Surrogate-model predictions

crystal & symmetry & system & method & result \\
\hline
m-HfO2 & - & vacancy on the Hf sublattice in the first coordination shell of La at a site normally held by Hf & surrogate HSE06 & binding energy (positive if they attract) (La_Hf(-1) + v_Hf(0) → La_Hf–v_Hf(-1)) 0.97 eV \\
zinc-blende GaAs & - & arsenic on the gallium site next to an extra, interstitial potassium atom & ML-HSE06 & binding energy (positive if they attract) (As_Ga(+1) + K_i(+1) → As_Ga–K_i(+2)) -0.23 eV \\
monoclinic ZrO2 & P21/c & Li on Zr's site next to a vacancy of Zr & ML-estimated HSE06 & binding energy (positive if they attract) (Li_Zr(0) + v_Zr(0) → Li_Zr–v_Zr(0)) 1.26 eV \\
wurtzite AlN & - & vacant N site directly beside the Te_N substitutional defect & ML-HSE06 & binding energy (positive if they attract) (Te_N(0) + v_N(-1) → Te_N–v_N(-1)) 2.5 eV \\
zinc-blende BAs & - & nearest-neighbor pair of a Cl atom occupying an As site and C in place of one As atom & estimated HSE06 & binding energy of the complex formed via C_As(-1) + Cl_As(+1) → C_As–Cl_As(0) 0.78 eV \\
corundum (Al2O3) & - & P at a site normally held by Al immediately neighbouring a single Zr atom replacing Al & ML-HSE06 & binding energy (attraction positive) for P_Al(-4) + Zr_Al(-1) → P_Al–Zr_Al(-5) 1.99 eV \\
4H-SiC & - & Au occupying one Si site adjacent to substitutional Mg on the Si site & estimated HSE06 & binding energy of the pair in charge state -2 0.19 eV \\
CuAu-type InGaAs2 & - & V_In-V_In complex, an ordered alloy & ML-HSE06 & E_B (neutral) 1.22 eV \\
zinc-blende SiGe & - & complex of antimony replacing a silicon atom and a N_i interstitial, an ordered alloy & surrogate HSE06 & neutral binding energy 1.06 eV \\
β-Ga2O3 & - & Na_Ga substitution paired with a Si atom occupying a Ga site & ML-predicted HSE06 & energy gain upon Na_Ga(-1) + Si_Ga(+1) → Na_Ga–Si_Ga(0) 0.74 eV \\
hexagonal La2O3 & - & substitutional Te on the O site immediately neighbouring one Zr atom in place of a host La atom & ML-HSE06 & binding energy (positive if they attract) (between neutral defects) 0.91 eV \\
diamond cubic Si & - & complex of Al in place of one Si atom and Bi in place of one Si atom & ML-HSE06 & neutral complex dissociation energy 1.78 eV \\